# Output of a DFT surrogate (not calculations)

formula, space group, system, theory, remark, result
PbY2S4, "Pnma, No. 62", -, "ML-r2SCAN+rVV10, without spin-orbit coupling, over all directions", -, conduction-band effective mass 1.0 m_e
P6222 TaGe2(0001) on P21/c As2Se3(010), -, -, ML-r2SCAN+rVV10, this method failed a lab check, work of separation 1.2 J m⁻²
Dy3(SeO3)4F, "P63mc, No. 186", -, ML-HSE, 4f levels left out, estimated band-gap energy 5.8 eV
CsTcO2F4, "P-421m, No. 113", -, ML-r2SCAN+rVV10, -, ΔEf -2.3 eV/atom
Bi (bismuth), "R-3m, No. 166", dilute Pd impurity, ML-r2SCAN+rVV10, -, enthalpy of solution from the pure element 0.7 eV
Ag2Ga2SeS3, "C2, No. 5", "substitutional cobalt impurity at the gallium site (CoGa), growth conditions most conducive to defect formation", ML-r2SCAN with HSE06 band edges, further charges may be stable, formation energy (EF = Eg/2) 0.4 eV
Mg7Sc5Ti6S24, "P-3m1, No. 164", -, ML-HSE, -, estimated band-gap energy 1.1 eV
amorphous Si82Y18 oxynitride with 29% N, -, -, an ML model of a learned potential, -, specific mass 3.1 g/cc
Na3ScNb2O8, "Pc, No. 7", -, ML-HSE, -, estimated band-gap energy 4.3 eV
V12Co3Pt8Rh9, "P6/mmm, No. 191", -, ML-r²SCAN, -, incompressibility 240 GPa
(02-21)-oriented NiV3Sn6Zn6 surface, "R-3, No. 148", -, an ML model of the study of adsorption in HSE06+D4 (starting from r2SCAN's structures), -, HSE06+D4 adsorption energy of oxygen -1.1 eV
MgRh on GaN(10-10), -, -, ML-r²SCAN, -, specific interfacial energy 1.3 J m⁻²